triclinic Ba3SrZn9Cd3S16 (P1) by ML-r²SCAN -> static dielectric constant 12
SrCa3Sc2Fe2O12 (P21) by ML-r2SCAN+U and HSE06 -> static dielectric constant 34
tetragonal SrTb2PdO5 (P4/mbm) by ML-r²SCAN -> static dielectric constant 25
tetragonal CaLa2O4 (I-42d) by ML-r2SCAN and r2SCAN+rVV10 -> static dielectric constant 31